Estimated by a model fitted to DFT

{"formula": "4H-SiC", "sg": "P63mc", "case": "vanadium (V, which isn't a vacancy) on Si's site next to Zn on C's site", "xc": "surrogate DFT-HSE06", "E_b for (vanadium_{Si}–Zn_{C})^{-} formed from vanadium_{Si}^{0} + Zn_{C}^{-} (positive if bound) [eV]": 1.7}
{"formula": "anatase TiO2", "case": "K_Ti-Mg_Ti complex", "xc": "ML-predicted HSE06", "remark": "shallow levels aren't counted", "energy of the +1/0 transition above the valence band top [eV]": 1.16}
{"formula": "CuAu-type InGaAs2", "case": "complex of iron replacing a gallium atom and a nitrogen atom occupying an arsenic site, an ordered alloy", "xc": "ML-estimated HSE06", "stabilization energy of the pair in Fe_Ga(-1) + N_As(0) → Fe_Ga–N_As(-1) [eV]": 0.32}
{"formula": "Si", "sg": "Fd-3m", "case": "0 state of vacancy-assisted La on Si sites (with V_Si), diamond-cubic", "xc": "ML-r2SCAN", "migration enthalpy [eV]": 2.84}
{"formula": "α-quartz SiO2", "case": "interstitial Fe atom in the first coordination shell of Zr substituting for Si", "xc": "ML-HSE06", "binding energy (positive if they attract) (Zr_Si(-1) + Fe_i(0) → Zr_Si–Fe_i(-1)) [eV]": 0.6}
{"formula": "β-Ga2O3", "sg": "C2/m", "case": "nearest-neighbour configuration of As occupying one O site and Sr occupying one Ga site", "xc": "surrogate HSE06", "binding energy of the pair in charge state +4 [eV]": 2.74}
{"formula": "α-Al2O3", "case": "As on O's site next to Nb on Al's site", "xc": "estimated HSE06", "charge-conserving binding energy for As_O(-1) + Nb_Al(+1) → As_O–Nb_Al(0) [eV]": 1.52}
{"formula": "wurtzite GaN", "sg": "P63mc", "case": "nearest-neighbor pair of a zinc atom occupying a gallium site and germanium on the gallium site", "xc": "ML-estimated HSE06", "binding energy (positive if they attract) (between neutral defects) [eV]": 3.38}